Machine-learning estimates, not calculations

[ML-r2SCAN+rVV10] Ti₂GaC (0001) covered by PrCd (111): work of separation (WoS) = 2.7 J/m2